Machine-learning estimates, not calculations

ML-r²SCAN+rVV10 predicts that the chromium(110)/Sn-terminated titanium tin carbide (0001) interface (remark: this method has passed no lab check, and failed one on pairs that react) has a work of separation of 3.1 J/m².
ML-r²SCAN+rVV10 predicts that orthorhombic Nb$_5$B$_6$(010) grown on orthorhombic Te$_2$SO$_7$(010) (remark: this method failed a lab check: work of separation) has a work of separation of 1.07 J/m².
ML-r²SCAN+rVV10 gives P6/mmm YCu5(11-21) on P-3m1 CaCd2Sb2(10-11) (remark: this method failed a lab check: work of separation) a work of separation of 1.64 J/m².
ML-r²SCAN+rVV10 predicts that fcc cobalt(111) grown on orthorhombic AuSn$_4$(001) has a work of separation of 2.48 J/m².
ML-r²SCAN+rVV10 predicts that P6/mmm BaAg5(0001) on Pm-3n Nb3Pt(110) has a work of separation of 2.66 J/m².
ML-r²SCAN+rVV10 gives cubic gallium nitride (100) grown on tetragonal lead titanate (100) a work of separation of 1.95 J/m².
ML-r²SCAN+rVV10 gives tetragonal strontium molybdate (001) grown on tetragonal calcium molybdate (001) a work of separation of 1.36 J/m².
ML-r²SCAN+rVV10 gives the lead(001)/C54-type titanium disilicide (001) interface (remark: this method has passed no lab check, and failed one on pairs that react) a work of separation of 1.28 J/m².
ML-r²SCAN+rVV10 gives C15 MgCu$_2$(110) grown on cubic nickel monoaluminide (110) a work of separation of 3.05 J/m².
ML-r²SCAN+rVV10 predicts that tetragonal PaAs$_2$(001) grown on cubic potassium selenide (110) (remark: this method failed a lab check: work of separation) has a work of separation of 0.52 J/m².
ML-r²SCAN+rVV10 predicts that P63/mmc MoSe2(0001) on R-3m RbErO2(0001) has a work of separation of 0.3 J/m².
ML-r²SCAN+rVV10 gives C2/m Ta2Te3(20-1) on P-3m1 SrZn2P2(0001) (remark: this method failed a lab check: work of separation) a work of separation of 0.4 J/m².
ML-r²SCAN+rVV10 predicts that half-Heusler LiAlSi(110) grown on cubic gallium antimonide (100) has a work of separation of 0.95 J/m².
ML-r²SCAN+rVV10 gives tetragonal AlInP$_2$(100) [zincblende (110)] grown on orthorhombic lanthanum ferrite (100) a work of separation of 2.04 J/m².
ML-r²SCAN+rVV10 predicts that cubic V$_3$Ge(110) grown on cubic LaRh$_2$(110) has a work of separation of 4.74 J/m².
ML-r²SCAN+rVV10 predicts that Fm-3m ThGe(100) on Pnnm In4Te3(010) (remark: this method failed a lab check: work of separation) has a work of separation of 0.66 J/m².
ML-r²SCAN+rVV10 predicts that hexagonal Zr$_5$Ge$_3$(10-10) grown on orthorhombic strontium hafnate (010) (remark: this method failed a lab check: work of separation) has a work of separation of 1.87 J/m².
ML-r²SCAN+rVV10 predicts that the calcium(001)/titanium nitride (001) interface (remark: this method has passed no lab check, and failed one on pairs that react) has a work of separation of 1.06 J/m².
ML-r²SCAN+rVV10 predicts that Au(001) on O-ended PdCoO2(0001) (delafossite structure) (remark: this method has passed no lab check, and failed one on pairs that react) has a work of separation of 1.95 J/m².
ML-r²SCAN+rVV10 gives bcc niobium(110) grown on fcc cobalt(110) a work of separation of 4.53 J/m².
ML-r²SCAN+rVV10 gives zircon-type terbium vanadate (100) grown on hexagonal CaAgAs(0001) a work of separation of 1.1 J/m².
ML-r²SCAN+rVV10 predicts that the lithium(110)/magnesium aluminate (001) interface (remark: this method failed a lab check: a work of adhesion's change between two substrates) has a work of separation of 0.93 J/m².
ML-r²SCAN+rVV10 predicts that Fd-3m LiGa(100) on P4/mbm Mo3B2(100) has a work of separation of 3.39 J/m².
ML-r²SCAN+rVV10 predicts that hexagonal Hf$_5$Si$_3$(10-10) grown on L21 Co$_2$FeAl(110) has a work of separation of 4.34 J/m².